Machine-learning estimates, not calculations

Formula & Symmetry & System & Method & Result \\
\hline
SiC & - & mobile interstitial Mg in charge state +2, 4H & estimated r2SCAN & diffusion barrier 2.49 eV \\
BN & P63/mmc & +2 state of Se_N–V_N pair, hexagonal & ML-estimated r2SCAN & energy barrier for diffusion (excluding formation) 4.35 eV \\
orthorhombic YF3 & - & interstitial Hf atoms in charge state +4 & ML-r2SCAN & migration energy 2.31 eV \\
Y3Al5O12 & - & Cr atom at an interstitial site, q = +3, garnet & ML-r2SCAN & energy barrier for diffusion (excluding formation) 1.2 eV \\
fluorite-type CoSi2 & - & As_Co with a neighbouring V_Co & ML-estimated r2SCAN & migration barrier 3.05 eV \\
GeO2 & - & interstitial Co atom with charge +3, α-quartz & ML-r2SCAN & migration energy 0.5 eV \\
rock-salt TiN & - & Ag_N-V_N pair & surrogate r2SCAN & migration enthalpy 3.46 eV \\
MgO & Fm-3m & 0 state of the Cr interstitial, rock-salt & ML-predicted HSE06 & migration barrier 0.54 eV \\
ZrO2 & P42/nmc & Sb migration by the interstitial mechanism, tetragonal, charge +1 & surrogate r2SCAN & hopping barrier for long-range diffusion 1.27 eV \\
zinc-blende CdTe & - & Y on Cd moving with a neighbouring V_Cd carrying total charge -1 & surrogate HSE06 & migration barrier 1.34 eV \\
zinc-blende GaP & - & Lu substituting Ga and migrating via a Ga vacancy in charge state -3 & estimated r2SCAN & migration barrier 2.27 eV \\
rutile TiO2 & - & Fe interstitial in charge state 0 & ML-r2SCAN & hopping barrier for long-range diffusion 0.7 eV \\